Estimates for ideal, clean interfaces

Crystal; Method; Remark; W_sep [J/m²]
lutetium(10-11) [P63/mmc] on yttrium phosphate (100) [I41/amd]; ML-r2SCAN+rVV10; this method failed a lab check: work of separation; 1.59
scandium monogermanide (010) [Cmcm] on SrZnF4(001) [I41/a]; ML-r2SCAN+rVV10; this method failed a lab check: work of separation; 1.19
interface between scandium(0001) and Si-ended cobalt monosilicide (111); ML-r2SCAN+rVV10; this method has passed no lab check, and failed one on pairs that react; 4.03
hafnium(0001) [P63/mmc] on tin(100) [I41/amd]; ML-r2SCAN+rVV10; -; 2.89
Pm-3m YAg(111) on F-43m AgI(111)B; ML-r2SCAN+rVV10; this method failed a lab check: work of separation; 1.83
ScPt3(111) [Pm-3m] on potassium hydride (100) [Fm-3m]; ML-r2SCAN+rVV10; this method failed a lab check: work of separation; 1.02
barium zirconate (100) [Pm-3m] on cadmium selenide (110) [F-43m]; ML-r2SCAN+rVV10; -; 0.66
strontium fluoride (110) [Fm-3m] on Ga2AsP(100) [P-4m2] [zincblende (110)]; ML-r2SCAN+rVV10; -; 0.81
ZrRh3(110) [Pm-3m] on scandium monogermanide (010) [Cmcm]; ML-r2SCAN+rVV10; -; 4.2
chromium(110) [Im-3m] on rubidium auride (100) [Pm-3m]; ML-r2SCAN+rVV10; this method failed a lab check: work of separation; 1.54
interface between palladium(001) and B-ended titanium diboride (0001); ML-r2SCAN+rVV10; this method has passed no lab check, and failed one on pairs that react; 4.56
silver(100) [Fm-3m] on strontium yttrium oxide (001) [Pnma]; ML-r2SCAN+rVV10; this method failed a lab check: work of separation; 0.98